Estimates for ideal, clean interfaces

Formula	Functional	Work of separation [J/m²]
Fm-3m GdSb(100) on R-3m Bi3Se4(0001)	ML-r2SCAN+rVV10	0.92